Surrogate-model predictions

formula, symmetry, case, theory, remark, result
diamond-cubic Ge, Fd-3m, S on Ge's site next to interstitial Fe, ML-estimated HSE06, -, binding energy (positive if they attract) (between neutral defects) 0.87 eV
ZrSiO4, I41/amd, Zr on the Si sublattice in the first coordination shell of an empty Zr lattice site, ML-HSE06, -, association energy for Zr_Si(0) + v_Zr(-1) → Zr_Si–v_Zr(-1) 1.3 eV
orthorhombic NiSi, -, Te substituting Ni and migrating via a Ni vacancy, surrogate r2SCAN, -, energy barrier for diffusion (excluding formation) 2.47 eV
silicon, -, complex of substitutional Al on the Si site and Ag occupying one Si site at nearest-neighbour separation, ML-HSE06, -, binding energy of the neutral pair 1.37 eV
CaF2, Fm-3m, S_F substitution paired with a cobalt atom at an interstitial site, ML-HSE06, shallow levels aren't counted, position of the 0/-1 level above the VBM 7.67 eV
"In0.5Ga0.5As, with In and Ga in alternate (001) planes (the real alloy is mostly random)", -, single Ge atom replacing In adjacent to the K-on-In substitution, ML-estimated HSE06, -, binding energy at E_F = mid-gap 0.72 eV
monoclinic ZrO2, P21/c, Ga_O-N_i pair, estimated HSE06, -, binding energy of the +2 complex 2.5 eV
wurtzite AlN, P63mc, substitutional iron on the aluminum sublattice paired with antimony on the aluminum site, ML-HSE06, -, defect-pair binding energy for Fe_Al(-1) + Sb_Al(+2) → Fe_Al–Sb_Al(+1) 1.27 eV